Rough figures, taken from calculations and perturbed at random

[approximate HSE06] 4H-SiC (P63mc), B on Si's site next to S on C's site: binding energy Eb (B(Si)′ + S(C)• -> (B(Si)-S(C))×, energy cost of separating the pair) = 1.59 eV
[approximate HSE06] α-SnO (P4/nmm), interstitial H next to interstitial H: E(+2/0) - E_VBM = -0.46 eV
[approximate HSE06] hafnia (No. 29), Mg-for-Hf substitution neighboring a Si-for-Hf substitution (remark: the host may rearrange around Mg_Hf–Si_Hf(0); the host may rearrange around Mg_Hf(0)): binding energy Eb (neutral pair from neutral constituents, energy cost of separating the pair) = 1.69 eV
[approximate HSE06] α-aluminum oxide, Ti-for-Al substitution neighboring an Y-for-Al substitution: binding energy Eb (Ti(Al)• + Y(Al)× -> (Ti(Al)-Y(Al))•, energy cost of separating the pair) = 0.35 eV
[approximate HSE06] 2H-aluminum nitride, Hf-for-Al substitution neighboring a Hf-for-Al substitution: binding energy Eb (Hf(Al)× + Hf(Al)• -> (Hf(Al)-Hf(Al))•, energy cost of separating the pair) = 0.04 eV
[approximate HSE06] α-quartz SiO2 (P3221), C on O's site next to interstitial Cu: binding energy Eb (C(O)• + Cu(i)• -> (C(O)-Cu(i))••, energy cost of separating the pair) = 0.32 eV
[approximate HSE06] zircon-type hafnium silicate, Ti-for-Hf substitution neighboring a Si vacancy (remark: the host may rearrange around Ti_Hf–v_Si(+1); a lower state of Ti_Hf–v_Si(+1) may be missing; Ti_Hf–v_Si can rearrange into a lower defect): E_CBM - E(+1/-1) = 5.18 eV
[approximate HSE06] wurtzite GaN (P63mc), B on Ga's site next to B on Ga's site: binding energy Eb (neutral pair from neutral constituents, energy cost of separating the pair) = -0.55 eV
[approximate HSE06] zinc-blende gallium arsenide, C-for-As substitution neighboring a Si-for-Ga substitution: binding energy Eb (p-type limit, EF = Ev, energy cost of separating the pair) = 0.49 eV
[approximate HSE06] monoclinic gallium(III) oxide, Be-for-Ga substitution neighboring a Be-for-Ga substitution (remark: the host may rearrange around Be_Ga–Be_Ga(+2); the host may rearrange around Be_Ga–Be_Ga(+1)): E(+2/+1) - E_VBM = -0.18 eV
[approximate HSE06] baddeleyite (zirconium dioxide), C-for-O substitution neighboring a Ti-for-Zr substitution: binding energy Eb (C(O)′′ + Ti(Zr)× -> (C(O)-Ti(Zr))′′, energy cost of separating the pair) = 0.74 eV
[approximate HSE06] ordered Hf0.5Zr0.5O2 (No. 7), C-for-O substitution neighboring a Ti-for-Hf substitution, compositionally ordered alloy (remark: the host may rearrange around C_O–Ti_Hf(+4)): E(+4/+2) - E_VBM = 2.71 eV
[approximate r2SCAN] rock-salt magnesium oxide, Ga diffusing interstitially, +3 charge state: 3D migration barrier = 0.88 eV
[approximate HSE06] c-boron nitride, Be-for-B substitution neighboring a N vacancy (remark: v_N can rearrange into a lower defect): binding energy Eb (Be(B)′ + V(N)× -> (Be(B)-V(N))′, energy cost of separating the pair) = 0.76 eV
[approximate r2SCAN] bixbyite indium(III) oxide, As diffusing interstitially, +3 charge state: 3D migration barrier = 1.3 eV
[approximate HSE06] zinc-blende InP (F-43m), Mg on In's site next to Sn on In's site: binding energy Eb (Mg(In)′ + Sn(In)• -> (Mg(In)-Sn(In))×, energy cost of separating the pair) = 0.35 eV
[approximate HSE06] cuprite (copper(I) oxide), Cu vacancy (remark: the host may rearrange around v_Cu(0)): acceptor ionization energy (0/-1) = -0.34 eV
[approximate HSE06] rutile GeO2 (P42/mnm), N on O's site next to N on O's site: binding energy Eb (neutral pair from neutral constituents, energy cost of separating the pair) = 0.05 eV
[approximate HSE06] rhombohedral LAO (No. 167), Si-for-Al substitution neighboring an Al vacancy (remark: the host may rearrange around Si_Al–v_Al(0)): binding energy Eb (neutral pair from neutral constituents, energy cost of separating the pair) = 5.09 eV
[approximate HSE06] cubic yttria (No. 206), F-for-O substitution neighboring a Si-for-Y substitution: binding energy Eb (F(O)• + Si(Y)•• -> (F(O)-Si(Y))•••, energy cost of separating the pair) = -0.07 eV